Estimated by a model fitted to DFT

Within estimated HSE, the beryllium-gallium pair (BeGe–GaGe) in Ge (germanium) is found to have a binding energy of the complex for (Be_Ge-Ga_Ge)⁻² from Be_Ge⁻² + Ga_Ge⁻¹ + h⁺ (positive means attraction) of -0.43 eV.
Within ML-estimated HSE, Mn on Zr's site next to N on O's site in monoclinic ZrO2 in P21/c is found to have a binding energy of the complex for (Mn_Zr-N_O)⁰ from Mn_Zr⁰ + N_O⁰ (positive means attraction) of 1.15 eV.
The silver-copper pair (AgHf–CuHf) in m-hafnium dioxide was studied in ML-estimated HSE, where its binding energy of the complex for (Ag_Hf-Cu_Hf)⁰ from Ag_Hf⁰ + Cu_Hf⁰ (positive means attraction) equals 1 eV.
Migration of the C_Al–V_Al pair in corundum aluminium oxide in R3̄c (doubly negative) was studied in estimated r²SCAN, where its migration barrier equals 2.78 eV.
Within ML-HSE, the lutetium-nitrogen pair (Lu_Sr–Nᵢ) in antiferrodistortive strontium titanium oxide (remark: shallow levels aren't counted) is found to have a transition level ε(+3/+4) measured from the VBM of 0.79 eV.
Nb on Y's site next to interstitial O in cubic Y2O3 in Ia-3 was studied in ML-estimated HSE (remark: shallow levels aren't counted), where its transition level ε(-1/0) measured down from the CBM equals 1.57 eV.
Cl on O's site next to Y on Zr's site in ZrSiO4 in I41/amd was studied in surrogate HSE (remark: shallow levels aren't counted), where its transition level ε(0/+1) measured from the VBM equals 0.33 eV.
Within estimated HSE, the chromium-oxygen pair (Crᵢ–Oᵢ) in alpha-quartz silicon dioxide in P3₂21 (remark: shallow levels aren't counted) is found to have a transition level ε(0/+1) measured down from the CBM of 4.67 eV.
Migration of the Fe_Sn–V_Sn pair in rutile stannic oxide in P4₂/mnm (net charge -4) was studied in ML-predicted HSE, where its migration barrier equals 2.59 eV.
Within surrogate HSE, the niobium-strontium pair (NbTi–SrTi) in rutile (titania) is found to have a binding energy of the complex for (Nb_Ti-Sr_Ti)⁺¹ from Nb_Ti⁺¹ + Sr_Ti⁰ (positive means attraction) of 0.09 eV.
Within ML-HSE, Fe on In's site next to Mg on In's site in bixbyite In2O3 in Ia-3 (remark: shallow levels aren't counted) is found to have a transition level ε(0/+1) measured from the VBM of 0.5 eV.
Manganese diffusing interstitially in GaAs (gallium(III) arsenide) (net charge 0) was studied in ML-HSE, where its migration barrier equals 0.43 eV.